Estimates only: a machine-learned model predicted what each named method would give, and no value below is a calculation or measurement. Some random noise has been added.

Result for a film of Cr(110) on Ta-ended tungsten carbide-type TaN(10-12) with 0.38 ML of H at the interface (remark: not checked against measurements), ML-predicted r2SCAN level, interfacial work of separation: about 3.53 J/m².
Within the ML-predicted r2SCAN+rVV10 approximation, the work of separation for a film of Cr(110) on VSi-ended V3Si(001) (A15 structure) with 8.4 atoms of B per square nanometre at the interface (remark: this method has passed no lab check, and failed one on pairs that react) takes the value 4.9 J/m2.
Evaluating the work of adhesion (energy per area to part the interface into relaxed surfaces, leaving the impurity where the energy is lower) for Ni(111) bonded to Ti-ended Ti3AlC2(0001) (312 MAX structure) with a sheet density of 3.1e14 B atoms per cm² in between (remark: this method has passed no lab check, and failed one on pairs that react) with ML-predicted r2SCAN+rVV10 gives 5.4 J/m2.
We consider the Ru(0001)/Zr-ended orthorhombic perovskite-type CaZrO3(010) interface after the addition of N at 7.3 atoms per nm² (remark: not checked against measurements), for which the ML-predicted r2SCAN film-substrate work of separation (including relaxation, with the impurity remaining on the surface where it is more stable) is 0.6 J/m2.
Turning to Au(111) on TiN(110) (rock salt structure) with B impurities at 1.1e15 cm⁻² where the two meet (remark: not checked against measurements), the ML-predicted r2SCAN relaxed separation work amounts to 2.0 J/m2.
Based on ML-predicted r2SCAN, the work of separation (relaxed separated slabs minus the joined interface, per unit area, with the impurity on its preferred side) for W(110) on NaF(001) (rock salt structure) with Ti impurities at 2.4e14 cm⁻² between them (remark: not checked against measurements) is estimated at 0.4 J/m2.
When Pd(001) on lithiophosphate-type Li3PO4(010) with an amount of F equivalent to 0.83 ML where the two meet (remark: this method failed a lab check: a work of adhesion's change between two substrates) is treated with ML-predicted r2SCAN+rVV10, the relaxed work of separation (impurity left on the energetically preferred surface) is about 0.7 J/m2.
For a layer of Os(0001) on a substrate of C-ended tungsten carbide-type WC(0001) with O at 12.5 atoms per nm² sandwiched between them (remark: not checked against measurements), the relaxed separation energy per unit area at the ML-predicted r2SCAN level of theory is about 0.5 J/m2.
ML-predicted r2SCAN puts the relaxed work of separation (impurity left on the energetically preferred surface) for PdCoO2(01-12) (delafossite structure) coated with CuPd(110), with O impurities at 7.7e14 cm⁻² at the boundary (remark: not checked against measurements) at 1.5 J/m2.
If you need the impurity-modified work of separation for Ir(001) on Ga2O3(100) (β-gallia structure) with 4.3 Cl atoms per square nanometre trapped beneath the film (remark: not checked against measurements), ML-predicted r2SCAN gives about 0.0 J/m².
Within ML-predicted r2SCAN, the work of separation for Ru(0001) on B-ended ZrB2(0001) (aluminium diboride structure) with H at 11.5 atoms per nm² between them (remark: not checked against measurements) comes to 1.57 J/m².
We consider an overlayer of Ni(001) on corundum-type Al2O3(11-20) with a sheet density of 1.3e15 Al atoms per cm² at the buried interface (remark: not checked against measurements), for which the ML-predicted r2SCAN relaxed work of separation (cost per unit area of detaching the film, with the impurity on the more favourable face) is about 1.7 J/m².
With ML-predicted r2SCAN, the relaxed work of adhesion for Cr(110) in contact with rock salt-type TaC(110) across an interface containing B at 7.1 atoms per nm² (remark: not checked against measurements) is about 4.86 J/m2.
